{"formula": "RbBiO2", "sg": "C2/c", "case": "at 300 K", "xc": "ML-r²SCAN", "isotopically pure lattice thermal conductivity [W/(m K)]": 1.96}
{"formula": "C₂₄H₂₄N₆O₈Mo₂Zn", "sg": "P1̄", "xc": "ML-r2SCAN+rVV10", "hole mass [m_e]": 11.8}
{"formula": "sodium calcium phosphate", "sg": "Fddd", "xc": "ML-r²SCAN", "electronic permittivity by r2SCAN": 2.58}
{"formula": "PbTiO3/KNbO3 on KTa0.5Nb0.5O3(001)", "xc": "an ML model of a dielectric-dependent hybrid + SOC", "remark": "this method failed a lab check", "hole barrier from the first layer into the second [eV]": 0.98}
{"formula": "ZrPdCuGa", "sg": "F-43m", "xc": "ML-r²SCAN", "shear modulus [GPa]": 26.7}
{"formula": "Cs₂Yb₂SbP", "sg": "P4mm", "xc": "ML-r2SCAN+rVV10", "plasma frequency [eV]": 0.69}
{"formula": "Pd₅RhSe₁₂", "sg": "C2/m", "xc": "ML-r2SCAN+rVV10", "bulk modulus [GPa]": 50.7}
{"formula": "amorphous (La₂O₃)₀.₆(Al₂O₃)₀.₃₀₅(ZrO₂)₀.₀₉₅", "xc": "ML-r2SCAN+rVV10", "remark": "a learned potential made the glass", "formation energy [eV/atom]": -3.58}
{"formula": "amorphous Bi87Si13 oxide", "xc": "ML-r2SCAN+rVV10", "remark": "a learned potential made the glass", "Young's modulus [GPa]": 45.2}
{"formula": "AgBO2", "sg": "P63/mmc", "xc": "ML-HSE", "estimated band gap [eV]": 2.88}
{"formula": "GeS", "sg": "P3m1", "xc": "ML-HSE06 with spin-orbit coupling where it matters, over all directions", "mean electron effective mass [electron masses]": 0.39}
{"formula": "monolayer α-In₂Se₃ (octahedral In down)/TiC(100) interface", "xc": "ML-r2SCAN+rVV10 with HSE06 band edges", "remark": "this method failed a lab check", "electron barrier [eV]": -0.37}
{"formula": "Zr6AuMg5", "sg": "Immm", "xc": "ML-r²SCAN", "shear modulus [GPa]": 33.4}
{"formula": "a-SiO₂/(V,Yb)Ox/a-HfO₂ (V:Yb = 50:50 in the interlayer)", "xc": "ML-r²SCAN", "remark": "a learned potential made the glass; this method failed a lab check; the HfO2 is largely crystalline", "threshold shift [V]": -0.117}
{"formula": "Ta", "sg": "P63/mmc", "case": "dilute Y solute", "xc": "ML-r²SCAN", "heat of solution from its element [eV]": 1.81}
{"formula": "amorphous Fe₇₆Pd₁₇Si₇", "xc": "ML-r²SCAN", "remark": "a learned potential made the glass", "density [g/cm³]": 8.08}